ML estimates for materials that may not exist (not simulated directly).

Formula, Space group, Case, Theory, Remark, Result
FeLiGeO4, "R3, no. 146", -, ML-r²SCAN+U, -, hole mass 11.3 m_e
AlCu2Sr2, "Immm, no. 71", (011) facet, ML-r²SCAN+rVV10, -, surface energy 0.72 J/m²
Ir(001) on Ta-ended Ta2AlC(0001) (211 MAX structure), -, -, ML-r²SCAN+rVV10, this method failed a lab check, work of separation 6.59 J/m²
SrTi2O5, C2/m, -, ML-r2SCAN, -, electron effective mass 1.08 electron masses